Machine-learning estimates, not calculations

ML-estimated r²SCAN+rVV10 predicts that Fm-3m LiF(100) on I4/mmm Ca4P2O(001) has a work of separation of 0.49 J/m².
ML-estimated r²SCAN+rVV10 predicts that cubic Ir(111)/cubic LiCl(100) (remark: this method failed a lab check: work of separation) has a work of separation of 0.49 J/m².